# Machine-learning estimates for materials that may not exist

Formula	Space group	System	Method	Ionization potential (IP) [eV]
BaCa2P2	P-3m1, No. 164	(0001) surface, from the bulk band edges	ML-HSE06	3.30